Estimated by a model fitted to DFT

* rutile GeO2, interstitial Cl next to interstitial Mn: estimated HSE06 binding energy with the Fermi level at mid-gap 0.05 eV
* rutile SnO2, Nb substituting for Sn beside C in place of one O atom: estimated HSE06 binding energy (positive if they attract) (Fermi level at the conduction band's bottom) 0.64 eV
* InGaZnO4 (P2/m), Si replacing an O atom next to a vacant Zn site, an ordered alloy: ML-estimated HSE06 binding energy (positive if they attract) (between neutral defects) 5.07 eV
* monoclinic HfO2, interstitial Na beside B substituting for Hf: ML-HSE06 binding energy for B_Hf(+1) + Na_i(+1) → B_Hf–Na_i(+2) 0.96 eV
* quartz (SiO2) (P3221), hafnium replacing a silicon atom next to yttrium substituting for silicon: estimated HSE06 binding energy (positive if they attract) (between neutral defects) 0.43 eV
* zinc-blende InP, nearest-neighbour configuration of a single F atom replacing P and Ga occupying one In site: ML-HSE06 complex binding energy, F_P(+2) + Ga_In(0) → F_P–Ga_In(+2) 0.3 eV
* wurtzite ZnO, Cu on Zn's site next to Cu on Zn's site: ML-predicted HSE06 binding energy (Fermi level at the conduction band's bottom) 0.22 eV
* cubic BN, C on B's site next to Si on B's site: ML-predicted HSE06 binding energy (Fermi level at mid-gap) -0.78 eV
* wurtzite GaN, 1NN complex of the Nb_Ga substitutional defect with a single Cd atom replacing Ga: ML-estimated HSE06 binding energy (Fermi level at mid-gap) 1.13 eV
* monoclinic ZrO2, interstitial Na directly beside a single Na interstitial: surrogate HSE06 binding energy (positive if they attract) (Fermi level at the conduction band's bottom) 0.34 eV
* rhombohedral perovskite LaAlO3, one Ni atom in place of a host La atom paired with F on the O sublattice at nearest-neighbour distance: estimated HSE06 equilibrium binding energy at the conduction band's bottom 0.85 eV
* 4H-SiC, complex of As at a site normally held by Si and interstitial Mn at nearest-neighbour separation: ML-predicted HSE06 binding energy (positive if they attract) (between neutral defects) 0.59 eV
* β-Si3N4 (P63/m), Ta on Si's site next to interstitial Na: ML-HSE06 binding energy of the complex formed via Ta_Si(-1) + Na_i(-1) → Ta_Si–Na_i(-2) 1.58 eV
* cubic BAs, substitutional Si on the B sublattice paired with an O interstitial: ML-HSE06 complex binding energy, Si_B(+1) + O_i(0) → Si_B–O_i(+1) 0.09 eV
* fluorite CaF2, nearest-neighbor pair of a missing F atom and B at a Ca site: surrogate HSE06 binding energy associated with B_Ca(+2) + v_F(+1) → B_Ca–v_F(+3) -0.24 eV
* zinc-blende SiGe, N substituting for Si and one C atom in place of a host Si atom on neighbouring sites, an ordered alloy: ML-HSE06 charge-conserving binding energy for C_Si(0) + N_Si(+1) → C_Si–N_Si(+1) 0.04 eV
* zinc-blende AlAs (F-43m), Fe substituting for Al next to a Si_As substitution: ML-estimated HSE06 binding energy of the -2 complex -0.48 eV
* zinc-blende GaP, La_Ga substitutional defect and the Na_Ga substitutional defect on neighbouring sites: surrogate HSE06 energy released by the reaction La_Ga(0) + Na_Ga(-2) → La_Ga–Na_Ga(-2) 0.04 eV
* zinc-blende GaAs, Cd_Ga-Nb_Ga complex: ML-predicted HSE06 binding energy, neutral complex from neutral partners 1.09 eV
* cubic Y2O3, nearest-neighbour configuration of an extra Co atom between lattice sites and one F atom in an interstitial position: ML-HSE06 E_B (neutral) 3.55 eV
* silicon, P_Si-Zr_Si pair: ML-estimated HSE06 binding energy (positive if they attract) (between neutral defects) 0.39 eV
* zinc-blende ZnS (F-43m), Cu_i-H_i pair: ML-HSE06 stabilization energy of the pair in Cu_i(+1) + H_i(+1) → Cu_i–H_i(+2) -0.19 eV
* HfZrO4 (Pc), vacancy of O next to interstitial N, an ordered alloy: ML-HSE06 binding energy of the +1 complex 2 eV
* theta-Al2O3, Cl on O's site next to Mg on Al's site: ML-estimated HSE06 binding energy at E_F = the valence band's top 0.65 eV
* bulk 2H-WS2, Ti_W-Ti_W pair: surrogate HSE06 binding energy (positive if they attract) (Ti_W(-2) + Ti_W(-1) → Ti_W–Ti_W(-3)) -0.9 eV
* anatase TiO2 (I41/amd), first-neighbour pair formed by one Se atom in place of a host O atom and a single Y atom replacing Ti: ML-estimated HSE06 fixed-charge binding energy for Se_O(0) + Y_Ti(-1) → Se_O–Y_Ti(-1) -0.06 eV
* C (Fd-3m), Fe_C-N_C pair: surrogate HSE06 stabilization energy of the pair in Fe_C(0) + N_C(0) → Fe_C–N_C(0) 3.38 eV
* bulk 2H-WSe2, Cu_W substitution paired with a tantalum atom occupying a tungsten site: ML-HSE06 binding energy with pair and constituents neutral 0.55 eV
* zinc-blende ZnSe, nearest-neighbour configuration of the Na-on-Zn substitution and a single Na atom replacing Zn: ML-predicted HSE06 energy gain upon Na_Zn(-1) + Na_Zn(-1) + h⁺ → Na_Zn–Na_Zn(-1) -0.06 eV
* HfSiO4 (I41/amd), Ta occupying one Hf site and an interstitial Co atom side by side: ML-estimated HSE06 binding energy (positive if they attract) (Ta_Hf(-2) + Co_i(-1) → Ta_Hf–Co_i(-3)) 1.31 eV
* wurtzite AlN, interstitial O next to interstitial O: estimated HSE06 charge-conserving binding energy for O_i(0) + O_i(+1) → O_i–O_i(+1) 0.82 eV
* orthorhombic Si2N2O, F on N's site next to Sc on Si's site: ML-estimated HSE06 stabilization energy of the pair in F_N(0) + Sc_Si(-1) → F_N–Sc_Si(-1) 1.02 eV